Within ML-r²SCAN+rVV10, ZrN(100) [Fm-3m] on top of MgPd(110) [Pm-3m] (remark: this method failed a lab check) is found to have a work of separation of 1.8 J/m². The (131) surface of K3MgIn2As5 (Cmce) (from the bulk band edges) was studied in ML-r²SCAN+rVV10, where its ionization energy equals 3.9 eV. Mg4NiCu3 (P4/mmm) was studied in ML-r2SCAN, where its plasma frequency equals 7.1 eV. Within ML-r²SCAN+U, the W_Ni + Ni_W antisite pair in tetragonal Sr2NiWO6 (charge: 0) is found to have an energy to exchange two nearby atoms of 3.6 eV. GeTeS glass (atomic ratio Ge:Te:S = 16:55:29) was studied in ML-r²SCAN with HSE06's shift (remark: a learned potential made the glass; this method failed a lab check), where its estimated Tauc gap equals 0.8 eV. Within ML-r2SCAN, glassy CoHfFeP (atomic ratio Co:Hf:Fe:P = 53:22:5:20) (remark: a learned potential made the glass) is found to have a formation energy of -0.4 eV/atom. Within ML-r2SCAN, the (010) surface plane of Ca2TmNbO6 (Imm2) (remark: 4f levels left out) is found to have an ionization energy of 6.4 eV. Ba3Mn2ZrO9 (P63/mmc) was studied in ML-r²SCAN+U, where its shear modulus equals 87 GPa.